Task: estimate the ML-r2SCAN+rVV10 result for cubic CdS (110) on top of rhombohedral InSe (0001).
Answer: shortest interfacial contact distance 3.38 Å

Q: What does ML-HSE06 hybrid DFT give for HfInCsF6 in P312?
A: The reflectance in the transparent region below the gap is 0.0398.

Task: estimate the ML-r2SCAN with HSE06 band edges result for O-site N (NO) in Cs3YP2O8 in P21 (in the growth that favours it most) (remark: further charges may be stable).
Answer: formation energy E_f of the defect with charge +1 for a Fermi level at the top of the valence band 0.58 eV

Q: What does ML-r2SCAN meta-GGA give for Pb3La5Cl in P63/mcm?
A: The absorption cross section per unit volume of a small sphere in water from 700 to 1350 nm is 5.44 μm²/μm³.

Task: estimate the ML-r2SCAN meta-GGA result for TaNi5 in Cmmm.
Answer: B/G ratio 2.39

Q: What does ML-r2SCAN meta-GGA give for VSi2NiPt in P-1?
A: The absorption cross section per unit volume of a small sphere in water from 700 to 1350 nm is 4.50 μm²/μm³.

Task: estimate the ML-r2SCAN+rVV10 result for Zr2AlS4 in Fd-3m.
Answer: Debye characteristic temperature 358 K

Q: What does ML-r2SCAN+rVV10 give for (NH4)2PdCl6 in P21/c?
A: The estimated volume deformation potential of the minimum direct band gap is 1.22 eV.